Predictions of a model fitted to DFT for real and hypothetical materials (not calculations):

ML-HSE06 hybrid DFT predicts that Ba$_2$MgPt$_3$Rh$_4$ (P$\bar{4}$m2, No. 115) has an estimated E$_g$^SOC of 0.0 eV.
ML-r2SCAN meta-GGA predicts that ordered Mg$_{0.5}$Zn$_{0.5}$Se (Cm, No. 8) has a vibrational contribution to the free energy at 1000 K of -401 meV atom⁻¹.
ML-r²SCAN+rVV10 predicts that Cs$_2$OsBr$_6$ (I4/mmm, No. 139) has a magnetic ordering temperature in the mean-field approximation of 57 K.
ML-r²SCAN+rVV10 gives ScP$_5$ (P2$_1$/m, No. 11) a cohesive energy of the solid of 4.2 eV atom⁻¹.
ML-r2SCAN meta-GGA predicts that Sc8Mn4Ga6Fe9C6 (Pmmm) has a sound velocity v$_T$ (shear mode) of 3.7 km/s.
ML-r²SCAN + spin-orbit coupling gives AgLaHg$_2$Cl$_8$ (R$\bar{3}$, No. 148) a spin-splitting coefficient α$_{CB}$ of 0.000 eV Å.
ML-r²SCAN + spin-orbit coupling predicts that Ca$_{15}$Se$_8$S$_4$O$_3$ (Immm, No. 71) has a spin-splitting coefficient α$_{VB}$ of 0.000 eV Å.
ML-HSE06 hybrid DFT gives Li16RuFe8B7O32 (C2) a saturation magnetization of 0.11 T.